Task: estimate the ML-r²SCAN+rVV10 with HSE06 band edges result for R-3m Ti5Al2C3(0001) on Fm-3m BaF2(111), fit 4 (remark: this method failed a lab check).
Answer: n-SBH 1.52 eV

Q: What does ML-r2SCAN give for Pt6Pd5Sb in Immm?
A: The shear elastic modulus is 45.3 GPa.

Task: estimate the ML-r2SCAN result for the (0001) surface of VTh2 in P-3m1.
Answer: electron work function 3.35 eV

Task: estimate the ML-r²SCAN with HSE06 band edges result for YB2 in contact with GaN(0001) (remark: this method failed a lab check).
Answer: n-SBH 0.79 eV

Task: estimate the ML-r²SCAN with HSE06 band edges result for YIn3 in contact with 3C-SiC(110) (remark: this method failed a lab check).
Answer: n-SBH 0.70 eV

Q: What does ML-r2SCAN give for Ga2PdSb in Cmcm?
A: The predicted band-gap energy is 0.00 eV.

Task: estimate the ML-r2SCAN result for NaYTiSnO6 in C2/c.
Answer: effective mass (holes) 3.7 mₑ

Task: estimate the ML-r²SCAN+rVV10 result for ZnGeSe2 in R3m.
Answer: formation energy -0.46 eV/atom

Q: What does ML-HSE06 + spin-orbit coupling give for Si0.5Ge0.5/In0.125Al0.875As on Si(001) (remark: this method failed a lab check)?
A: The conduction band step from Si0.5Ge0.5 to In0.125Al0.875As is -0.01 eV.

Q: What does ML-r2SCAN give for BaH2HfP4O14 in P-1 (at 300 K)?
A: The lattice thermal conductivity κl in the absence of isotopic disorder is 1.25 W/m·K.

Task: estimate the ML-r2SCAN result for lanthanum titanium oxynitride in I212121.
Answer: effective mass (holes) 1.10 mₑ

Task: estimate the ML-r²SCAN+rVV10 with HSE06 band edges result for orthorhombic Na2PtO2(001) on a cubic ThO2(111) substrate, fit 2.
Answer: valence band step from ThO2 to Na2PtO2 2.63 eV

Task: estimate the ML-r2SCAN result for the amorphous SiO2/HfO2 interface modified by an oxide layer of 75 at.% Zr and 25 at.% V on a cation basis (remark: a learned potential made the glass; this method failed a lab check; the HfO2 is largely crystalline).
Answer: ΔVth -0.144 V

Task: estimate the ML-HSE06 result for HgLu4CaO8 in C2/m.
Answer: electronic part of the relative permittivity (εel) 3.86

Q: What does ML-r²SCAN+rVV10 give for Rb3Zn2F7 in I4/mmm?
A: The formation energy is -2.89 eV/atom.

Q: What does ML-r2SCAN give for La3Ir/a-HfO2 (remark: a learned potential made the glass)?
A: The unrelaxed W_sep is 2.89 J/m^2.